Machine-learned estimates follow: all values approximate what the named method would give, and none is a calculation or measurement. Some random noise has been added.

What does ML-estimated r2SCAN+rVV10 give for the relaxed separation energy per unit area of the interface between Au(001) and MgGa₂O₄(001) (spinel type) containing 4.3 atoms/nm² of Ti (remark: this method failed a lab check: a work of adhesion's change between two substrates)? 2.0 J/m2.
For a system consisting of an interstitial Mo atom attached to a dopant-vacancy complex of composition Al2V in diamond cubic Si (Fd-3m), the ML-estimated hybrid DFT (HSE06) trapping energy (energy released when the neutral cluster binds one more neutral interstitial) is 2.6 eV.
When Br substituting for O complexed with F substituting for O in alpha-alumina (R3̄c) is treated with ML-estimated hybrid DFT (HSE06), the binding energy (neutral pair from neutral constituents, positive = bound) is about -0.40 eV.
When the complex formed by N incorporated on the As sublattice and Zn incorporated on the B sublattice in cubic BAs is treated with ML-estimated hybrid DFT (HSE06), the binding energy (positive if they attract) (between neutral defects) is 1.82 eV.
Estimated total binding energy (neutral cluster relative to all its separate neutral parts, positive if bound) for a vacant site bordered by one P and one C in substitutional positions in diamond-cubic Ge (Fd-3m) (ML-estimated hybrid DFT (HSE06)): about 1.56 eV.
For a dopant-vacancy complex of composition Sn2Mg2V in diamond cubic Si (Fd-3m, No. 227), ML-estimated hybrid DFT (HSE06) gives the total binding energy (energy released on assembling the neutral cluster from isolated neutral defects) as 5.12 eV.
The ML-estimated hybrid DFT (HSE06) value of the binding energy of the complex (neutral defects, positive = bound) for Co on B's site next to Se on N's site in BN (F-43m) is 2.1 eV.
The pairing energy for neutral pair from neutral constituents (isolated defects minus complex) for interstitial Au next to interstitial Cr in cubic Sc2O3 (Ia-3), according to ML-estimated hybrid DFT (HSE06), is 2.7 eV.
In the case of a single O interstitial placed at the PdSi (MnP type)-on-Si(110) interface (remark: an idealized interface), the segregation energy (final minus initial energy as the dopant leaves the semiconductor interior for the best interface site) from ML-estimated DFT (r2SCAN) is -0.3 eV.
System: a substitutional Sb atom at the buried interface of Rh₂Sb-covered Si(100) (remark: an idealized interface); functional: ML-estimated DFT (r2SCAN); interface segregation energy: about -0.72 eV.
The entry for a Li_Si-Ta_Ge pair in zinc-blende Si0.5Ge0.5 (ordered alloy phase) records the ML-estimated hybrid DFT (HSE06) binding energy (positive if they attract) (between neutral defects) as 2.60 eV.
Property: pair dissociation energy (energy needed to split the neutral pair into isolated neutral defects); system: an added Co atom on top of the layer paired with the Ti adatom at nearest-neighbour distance in monolayer MoSe₂; ML-estimated hybrid DFT (HSE06) value: 2.52 eV.
At the ML-estimated r2SCAN+rVV10 level, the interfacial work of separation for the W(110)/HfN(110) (rock salt type) interface after the addition of 3/4 ML of P (remark: this method has passed no lab check, and failed one on pairs that react) is about 3.2 J/m2.
Q: What is the ML-estimated hybrid DFT (HSE06) association energy (neutral pair from neutral constituents, positive = bound) for Ga on B's site next to interstitial B in cubic BAs (F-43m)? A: 0.70 eV.
For Rh(111) on MgO(110) (rock salt type) with a sheet density of 1.0e15 F atoms per cm² where the two meet (remark: this method failed a lab check: a work of adhesion's change between two substrates), the work of separation after relaxation at the ML-estimated r2SCAN+rVV10 level of theory is about 2.4 J/m2.
For the Li_Ge–Sn_Ge complex in germanium, we find the ML-estimated hybrid DFT (HSE06) E_b (energy cost of separating the pair) for neutral pair from neutral constituents to be 0.5 eV.
What does ML-estimated hybrid DFT (HSE06) give for the pairwise binding energy of B occupying one Mo site and an extra O atom on the monolayer on neighbouring sites in monolayer MoSe₂ (remark: all defects neutral)? 2.1 eV.
